Rough figures, taken from calculations and perturbed at random.

Question: For Rh in the Ru matrix (T = 900 K), what is the free energy of segregation to grain boundaries in approximate r²SCAN? Answer: -0.14 eV.
Density functional theory with approximate HSE puts the top of the highest hop in which the guest moves for vacancy-mediated scandium diffusion on the yttrium sublattice in YOF (R-3m, rhombohedral, 3- charge state) at about 2.5 eV.
The approximate r2SCAN+rVV10 with HSE06 band edges electron barrier from the lower sheet into the upper for a PtTeSe/GaSe heterobilayer is about -1.37 eV.
The predicted segregation energy from the bulk for Sn for Si in the film (site 1, with 4 Ti and 3 Ge as neighbours) at a contact of amorphous Ti0.62(Si,Ge)0.38 on Si0.5Ge0.5, sample 3, using approximate r2SCAN (VASP, unrelaxed, spin orbit: False), is 0.2 eV.
What does approximate r2SCAN (Ansatz, on VASP's structure) give for the segregation energy from the bulk of B for Si in plane 4 (site 4, with 4 Si as neighbours) at a contact of amorphous Ti0.50Si0.50 on Si, sample 1? about -0.8 eV.
The approximate r²SCAN data give the segregation energy (from the interior of GaAs) for Mn_Ga or Mn_In at the In0.25Ga0.75As/GaAs(001) interface (1.56×10¹⁴ per cm²) as -0.34 eV.
Modelling vacancy-mediated silver diffusion on the molybdenum sublattice in Mo with approximate r²SCAN, one finds that the top of the highest hop in which the guest moves is about 0.4 eV.
The short answer is that the approximate r²SCAN activation energy of diffusion for vacancy-mediated ruthenium diffusion on the platinum sublattice in Pt (remark: The final single points moved r2SCAN's barrier by -0.27 eV, so it depends on the k-points, or on which electronic state a run finds) is 1.87 eV.
